Compound	Space group	Case	Functional	Surface energy [J/m2]
TcSn2O6	Pmma	(100) surface	ML-DFT-r2SCAN	1.3
Sr2TiO4	P21/c	(010) surface	ML-r2SCAN+rVV10	1.0
La2Si	Pnma	(001) surface	ML-DFT-r2SCAN	0.8
Hf3N4	I4_132, No. 214	(310)-oriented surface	ML-r2SCAN+rVV10	2.2
AlRh2	Fm-3m, No. 225	(111)-oriented surface	ML-DFT-PBEsol	2.1
AlGa3Zn2	P2_1/m, No. 11	(012)-oriented surface	ML-DFT-r2SCAN	0.6
PdZrHf	Ima2, No. 46	(010)-oriented surface	ML-r2SCAN+rVV10	2.1
GaMo3Si5	I4mm, No. 107	(100)-oriented surface	ML-DFT-r2SCAN	2.1
Pm2Sb2P3H3O12	P-1	(11-1) surface	ML-DFT-r2SCAN	0.4
BaBrCl	Pnma, No. 62	(100)-oriented surface	ML-DFT-r2SCAN	0.3
TaCo2AsO6	P-3, No. 147	(0001)-oriented surface	ML-r2SCAN+U+rVV10	0.2
Al4AsP3	Pmn2_1, No. 31	(120)-oriented surface	ML-r2SCAN+rVV10	1.0
ZnNaTh3S7	P6_3, No. 173	(10-10)-oriented surface	ML-DFT-r2SCAN	0.6
InAgO2	P6_3/mmc, No. 194	(0001)-oriented surface	ML-r2SCAN+U	1.2
HfZrIr2	P4/mmm	(101) surface	ML-DFT-r2SCAN	1.9
BaMg2Cu4	I4/mmm	(111) surface	ML-DFT-r2SCAN	0.7
Ni9Mn2Zr	P4/mmm, No. 123	(103)-oriented surface	ML-DFT-r2SCAN	2.3
Ag2SO4	Fddd	(111) surface	ML-r2SCAN+rVV10	0.5
Th4C2O	R-3m, No. 166	(10-14)-oriented surface	ML-DFT-r2SCAN	1.1
Cu3Te2S	Cmcm, No. 63	(100)-oriented surface	ML-DFT-r2SCAN	0.2
Pd3Co2Fe3	R-3m, No. 166	(11-20)-oriented surface	ML-DFT-r2SCAN	1.9
Pu3ThK4S8	R-3m, No. 166	(01-18)-oriented surface	ML-r2SCAN+rVV10	0.6
Pt3O	P-31m, No. 162	(0001)-oriented surface	ML-DFT-r2SCAN	0.8
Ba2GdC2O6F3	Pbcn, No. 60	(001)-oriented surface	ML-DFT-r2SCAN	0.6